Estimated by a model fitted to DFT

GeO2 (10-11) (P3121) covered by Ca3SnO (110) (Pm-3m) | ML-predicted r²SCAN+rVV10 | ideal work of separation: 2.57 J m-2
ThOS (001) (P4/nmm) covered by Hf (0001) (P63/mmc) | ML-predicted r²SCAN+rVV10 (remark: this method failed a lab check: work of separation) | ideal work of separation: 2.28 J m-2
Ta2C (10-10) (P-3m1) covered by ZrRu (100) (Pm-3m) | ML-predicted r²SCAN+rVV10 | ideal work of separation: 6.11 J m-2
TiAl (001) (P4/mmm) covered by PdCoO2 (01-12) (R-3m) | ML-predicted r²SCAN+rVV10 | ideal work of separation: 4.73 J m-2
La2O2S (0001) (P-3m1) covered by La2O3 (01-11) (P-3m1) | ML-predicted r²SCAN+rVV10 | ideal work of separation: 1.48 J m-2
YZn (110) (Pm-3m) covered by LaNi2 (111) (Fd-3m) | ML-predicted r²SCAN+rVV10 | ideal work of separation: 2.03 J m-2
Fm-3m Cu(110) on Pnma InSbS3(001) | ML-predicted r²SCAN+rVV10 (remark: this method failed a lab check: work of separation) | ideal work of separation: 1.5 J m-2
ZrAl3 (001) (I4/mmm) covered by V3Si (110) (Pm-3n) | ML-predicted r²SCAN+rVV10 | ideal work of separation: 3.76 J m-2
AlPO4 (10-10) (P3121) covered by Zn2PN3 (100) (Cmc21) | ML-predicted r²SCAN+rVV10 | ideal work of separation: 0.61 J m-2
Cmcm ZrSi2(021) on Fm-3m MgS(100) | ML-predicted r²SCAN+rVV10 (remark: this method failed a lab check: work of separation) | ideal work of separation: 0.4 J m-2
MgTiO3 (01-12) (R-3) covered by Al (111) (Fm-3m) | ML-predicted r²SCAN+rVV10 (remark: this method failed a lab check: work of separation) | ideal work of separation: 1.36 J m-2
GaP (110) (F-43m) covered by Ta (100) (Im-3m) | ML-predicted r²SCAN+rVV10 (remark: this method failed a lab check: work of separation) | ideal work of separation: 3.29 J m-2
Nb2O5 (001) (C2/c) covered by Cu (111) (Fm-3m) | ML-predicted r²SCAN+rVV10 (remark: this method failed a lab check: work of separation) | ideal work of separation: 0.79 J m-2
AlP (110) (F-43m) covered by Mo3Ge (110) (Pm-3n) | ML-predicted r²SCAN+rVV10 (remark: this method failed a lab check: work of separation) | ideal work of separation: 2.75 J m-2
LaCuO2 (11-20) (R-3m) covered by TiAl3 (101) (I4/mmm) | ML-predicted r²SCAN+rVV10 (remark: this method failed a lab check: work of separation) | ideal work of separation: 1.64 J m-2
Al2O3 (01-12) (R-3c) covered by Li3Sb (111) (Fm-3m) | ML-predicted r²SCAN+rVV10 | ideal work of separation: 1.07 J m-2